Learned estimates of DFT results for known or invented materials (not first-principles results).

ML-r²SCAN+rVV10 with HSE06 band edges run on InP (110)/BaSnO3 (100) junction, coincidence cell 2 finished: valence band offset Ev(InP) − Ev(BaSnO3) = 1.94 eV
ML-r²SCAN+rVV10 with HSE06 band edges run on Mg2Ge (110)/MnPS3 (001) junction finished: valence band offset Ev(Mg2Ge) − Ev(MnPS3) = 2.32 eV